| Crystal | Space group | Case | Method | Remark | Result |
|---|---|---|---|---|---|
| AuYSrTeH2 | Cmcm | - | ML-r2SCAN+rVV10 | - | ΔHf -0.98 eV per atom |
| CaCdCu2Te3Se | Cm | - | ML-r2SCAN+rVV10 | - | ΔHf -0.59 eV per atom |
| FeRbSi4O10 | P21212 | - | ML-r2SCAN+U | - | bulk modulus B0 38.2 GPa |
| Sn2CuAs4 | Fd-3m | - | ML-DFT (r2SCAN) | - | plasma energy 3.77 eV |
| Co3LaTe4 | Pm-3n | - | ML-r2SCAN, quasi-harmonic to first order | - | mean linear thermal expansion coefficient at 300 K from r2SCAN 11.9 10⁻⁶/K |
| LaAlxSc1−xO3 (x = 0.75)/AgTaxNb1−xO3 (x = 0.5) heterojunction, coherently strained to (001)-oriented LaScO3 | - | - | an ML model of a dielectric-dependent hybrid + SOC | this method failed a lab check | ΔEc (second layer relative to the first layer) -2.45 eV |
| zirconium ditelluride/1L-MoS2 junction | - | - | ML-r2SCAN+rVV10 with HSE06 band edges | this method failed a lab check | electron injection barrier 0.82 eV |
| Bi2Ba3Na3As | P-62m | V_As defect, at the chemical potential limit most favorable to the defect | ML-r2SCAN+rVV10 with HSE06 band edges | further charges may be stable | formation energy for EF in the middle of the band gap 0.40 eV |
| Li2ZrO3 | C2/m | (20-1) surface, from the bulk band edges | ML-r2SCAN+rVV10 | - | ionization energy 6.01 eV |
| Hf3ZrAl8C9N3 | P3 | - | ML-hybrid DFT (HSE06) | - | predicted electronic band gap 0.00 eV |
| Sn2MnBa3O9 | P-3m1 | - | ML-DFT (r2SCAN) | without LO-TO splitting | highest-frequency Γ mode without LO–TO splitting 730 1/cm |
| crystalline Nb3NiC4 electrode on a-Al2O3, interfacial oxygen 7 nm⁻² | - | - | ML-DFT (r2SCAN) | a learned potential made the glass | W_sep (unrelaxed) 1.73 J/m2 |
| Cu3Co13 | Amm2 | V_Co (q = 0) defect, Co-rich conditions | ML-DFT (r2SCAN) | - | formation enthalpy 1.38 eV |
| orthorhombic potassium niobate (010) grown on monoclinic CaGa4O7 (110), lattice match 2 | - | - | ML-r2SCAN+rVV10 with HSE06 band edges | - | ΔEv (film relative to the substrate) -0.07 eV |
| CuZnP2O7 | P-1 | - | ML-DFT (r2SCAN) | - | predicted electronic band gap 1.60 eV |
| Ir2CrO7 | P4/nmm | - | ML-r2SCAN+rVV10 | - | plasma energy 2.86 eV |
| MoCaO4 | I41/a | P_O defect | ML-hybrid DFT (HSE06) | further charges may be stable | ε(+/0) − Ev 3.21 eV |
| Nb | Im-3m | dilute Mg solute | ML-DFT (r2SCAN) | - | solution energy E_sol (elemental solute reference) 0.73 eV |
| Al9Fe3Sc2 | C2/c | - | ML-DFT (r2SCAN) | - | plasma energy 2.10 eV |
| La7ScAl8O24 | Pm-3m | neutral O vacancy, O-rich | ML-DFT (r2SCAN) | - | formation enthalpy 6.68 eV |
| Co4AlTi | F-43m | - | ML-DFT (r2SCAN) | - | modulus of rigidity (G) 59 GPa |
| trigonal Co2AlSi2 (0001)/orthorhombic AlGaN2 (010) [wurtzite (10-10)] stack | - | - | ML-r2SCAN+rVV10 | this method failed a lab check | work of separation per unit area 2.36 J/m2 |
| rhodium (110)/1L-ZrSe2 junction | - | - | ML-r2SCAN+rVV10 with HSE06 band edges | this method failed a lab check | electron injection barrier 0.43 eV |
| Cu3VTe4 | P-43m | (100) surface | ML-r2SCAN+rVV10 | - | ionization energy 4.40 eV |